| formula | space group | theory | stiffness coefficient c$_{66}$ [GPa] |
|---|---|---|---|
| Hf$_3$Ni$_2$Rh$_2$As$_4$ | Pm, No. 6 | ML-r2SCAN | 68.8 |
| MgTiPt$_6$ | P4/mmm, No. 123 | ML-r2SCAN | 124.8 |
| RhV2Te6 | P-1 | ML-r2SCAN | 16.5 |
| TiAl$_8$Co$_3$CuNi | Pm, No. 6 | ML-r2SCAN | 97.1 |
| ZrNb$_2$Al$_4$ | I4/mmm, No. 139 | ML-r2SCAN | 129.7 |
| W$_2$Ge$_5$Pt | Amm2, No. 38 | ML-r2SCAN | 100.7 |
| C10H12CoNO7Si | P-1 | ML-r2SCAN+rVV10 | 10.2 |
| Be$_2$SnSiP$_4$ | I$\bar{4}$, No. 82 | ML-r2SCAN+rVV10 | 78.0 |
| ZrMn$_2$Zn$_3$CoPt$_{19}$ | Imm2, No. 44 | ML-r2SCAN | 102.4 |
| Lu$_2$Zr$_2$O$_7$ | Amm2, No. 38 | ML-r2SCAN | 107.2 |
| Bi$_2$CaMnO$_6$ | C2, No. 5 | ML-r2SCAN+U | 34.8 |
| Y$_2$FeSbO$_7$ | Imma, No. 74 | ML-r2SCAN+U | 105.3 |
| Ag$_2$Al$_2$Se$_3$Te | C2, No. 5 | ML-r2SCAN | 23.4 |
| Ge28H24PtS4O10 | P-1 | ML-r2SCAN+rVV10 | 12.1 |
| NiPtPaO$_6$ | P4$_2$nm, No. 102 | ML-r2SCAN+U | 141.4 |
| PbAgAsS$_3$ | Pmn2$_1$, No. 31 | ML-r2SCAN | 13.7 |
| Nb3Ir2 | I4/mmm | ML-r2SCAN | 78.0 |
| O$_2$ZnSi | P2$_1$/m, No. 11 | ML-r2SCAN | 39.3 |
| LaNi2Al2 | I4/mmm | ML-r2SCAN | 20.4 |
| K6Sc6Nb3F35 | Pcca | ML-r2SCAN | 23.4 |
| Li3VO4 | I-42m | ML-r2SCAN | 44.8 |
| Mn3P | I-4 | ML-r2SCAN | 72.4 |
| PrInSiIr | P4/mmm | ML-r2SCAN | 68.6 |
| Sc4N2S3 | Pnnm | ML-r2SCAN | 53.1 |